Machine-learning estimates, not calculations

compound	space group	system	method	remark	result
monoclinic IGZO	P2/m	W-Zr pair (W_In–Zr_In), ordered alloy	estimated HSE06	shallow levels aren't counted	(4+/3+) CTL above the VBM 1.85 eV
monoclinic zirconium dioxide	P2₁/c	C-Fe pair (C_O–Fe_Zr)	ML-HSE06	shallow levels aren't counted	(0/3−) CTL above the VBM 3.67 eV
β-gallium(III) oxide	-	F substitutional on O neighboring interstitial vanadium	surrogate HSE06	shallow levels aren't counted	(4+/3+) CTL above the VBM 1.58 eV
h-boron nitride	-	Fe-Na pair (Fe_B–Na_B)	estimated HSE06	shallow levels aren't counted	acceptor ionization energy (0/−) 2.03 eV
α-aluminum oxide	R3̄c	La-Be pair (La_Al–Beᵢ)	estimated HSE06	shallow levels aren't counted	(3+/2+) CTL above the VBM 0.11 eV
silicon-I	-	vanadium substitutional neighboring interstitial vanadium	surrogate HSE06	shallow levels aren't counted	(+/0) CTL above the VBM 0.7 eV
monoclinic HfO2	P21/c	P on O's site next to interstitial F	ML-HSE06	shallow levels aren't counted	(2+/0) CTL above the VBM 2.65 eV
monoclinic HZO	Pc	As-Zr pair (As_Hf–Zrᵢ), ordered alloy	ML-predicted HSE06	shallow levels aren't counted	(3+/+) CTL above the VBM 3.55 eV
wurtzite ZnO	P63mc	F on O's site next to interstitial Cr	ML-HSE06	shallow levels aren't counted	(2+/+) CTL above the VBM 1.74 eV
anatase titanium dioxide	I4₁/amd	Cl-H pair (Cl_O–Hᵢ)	ML-HSE06	shallow levels aren't counted	(8+/4+) CTL above the VBM 0.7 eV
ZnTe	-	complex formed by substitutional B on the Zn site and substitutional B on the Zn site	ML-predicted HSE06	shallow levels aren't counted	(2+/0) CTL above the VBM 1.57 eV
wurtzite aluminum nitride	P6₃mc	vacancy-vacancy pair (Va_Al–Va_Al)	ML-predicted HSE06	shallow levels aren't counted	(−/2−) CTL above the VBM 2.28 eV